ML-HSE06 gives Sc2Mn2O7 (No. 123) an ε_∞ of 6.52. ML-HSE06 gives Sr12Nb7IO32 (No. 1) a predicted band gap of 4.09 eV. ML-r2SCAN predicts that a neutral Hf vacancy (VHf) in HfZrIn2Cu3Ni (No. 8) (hafnium chemical potential at its upper limit) has a formation energy E_f of 2.61 eV. ML-r2SCAN+U+rVV10 predicts that the (010) surface of Na3Co7O14 (No. 8) has a specific surface energy of 1.48 J/m². ML-HSE06 gives Ba6Ag3Bi (P21/m) a predicted band gap of 0.00 eV. ML-r2SCAN gives Sc2WO6 (No. 150) a formation energy from the elements of -3.19 eV atom⁻¹. ML-r2SCAN gives the (110) surface of grossular (Ca3Al2Si3O12) (from the bulk band edges) an ionization potential of 7.39 eV. ML-RPBE gives the (101) surface of Zn3AgP8Pd8 (I4/mmm) a CO adsorption energy (RPBE) of -0.46 eV. ML-HSE06 predicts that PuNpTe2Pb4O16 (No. 14) has a predicted band gap of 2.64 eV. ML-r2SCAN+U and HSE06 gives HfGeMoO6 (No. 13) an ε_∞ of 5.00. ML-r2SCAN+rVV10 predicts that Sr6P2Te3 (No. 167) has a bulk modulus B of 36.4 GPa. ML-r2SCAN predicts that GaN (000-1) with a NiP3 overlayer has an interface energy per unit area of 1.56 J/m². ML-r2SCAN gives Na2ZnIn2GaPd2 (P-31m) a resistivity ρ at 300 K of 17.1 micro-ohm cm. ML-r2SCAN gives the (11-20) surface of Tb7NiI12 (R-3) (remark: 4f levels left out) an ionization potential of 4.06 eV. ML-r2SCAN+rVV10 with HSE06 band edges gives P4/mbm Ta3B2 (110) on Fm-3m MgO (100), fit 2 (remark: this method failed a lab check) an electron Schottky barrier of 2.66 eV. ML-r2SCAN+rVV10 predicts that the Fm-3m KF (100)/C2 Ni5Ge3 (100) interface (remark: this method failed a lab check) has a work of separation W_sep of 0.73 J/m². ML-r2SCAN gives Mg2CdCuNi2As6O21 (No. 4) (remark: without LO-TO splitting) a highest optical phonon frequency at Γ of 931 1/cm. ML-DD-RSH-CAM with spin-orbit coupling gives Mg2Ga2Se5 (P-3m1) a predicted band gap of 1.82 eV. ML-HSE06 predicts that MnCu2Mo3Cl6O8 (P-1) has a formation energy from the elements of -1.51 eV atom⁻¹. ML-r2SCAN+rVV10 with HSE06 band edges predicts that Im-3 IrAs3(100) on R3m InSe(0001) has a valence band discontinuity ΔE_v (positive if higher in IrAs3) of 1.01 eV. ML-r2SCAN+rVV10 predicts that melt-quenched amorphous Al0.74Sr0.15La0.11O0.71N0.48 (remark: a learned potential made the glass) has a ΔE_f of -2.48 eV atom⁻¹. ML-RPBE gives the (112) surface of BaZn9Al2 (No. 141) a DFT-RPBE adsorption energy E_ads of H of -0.03 eV. ML-r2SCAN predicts that CrPt3 on diamond(110) has an interface energy per unit area of 4.25 J/m². ML-r2SCAN gives Lu10Mn2VRh7 (No. 193) an unscreened plasma frequency of 2.29 eV. ML-r2SCAN+rVV10 with HSE06 band edges predicts that Pm-3m Pd3Sn (100) on Pmc21 AlGaN2 (100) [wurtzite (11-20)] (remark: this method failed a lab check) has an electron Schottky barrier of 2.39 eV. ML-r2SCAN predicts that LiGa4GeO8 (No. 216) has an unscreened plasma frequency of 2.64 eV. ML-r2SCAN predicts that the (100) surface of CeMg2 (No. 227) has a work function Φ of 3.17 eV. ML-r2SCAN+U predicts that the (01-1) surface of SrV13O18 (No. 1) (from the bulk band edges) has an ionization potential of 3.45 eV. ML-HSE06 predicts that the (100) surface of LaAl2S4 (No. 126) (from the bulk band edges) has an ionization potential of 5.94 eV. ML-r2SCAN+rVV10 gives the (110) surface of Cd3Se2S (No. 36) a specific surface energy of 0.46 J/m². ML-r2SCAN+rVV10 gives 2L-TaPt2Se2 (remark: this method failed a lab check) an ideal work of separation of 0.388 J/m². ML-HSE06 + spin-orbit coupling gives a Ge/Si1−xGex (x = 0.40625) heterostructure, coherently strained to (001)-oriented GaAs0.8125Sb0.1875 (remark: this method failed a lab check) a valence band discontinuity ΔE_v (positive if higher in Ge) of 0.32 eV.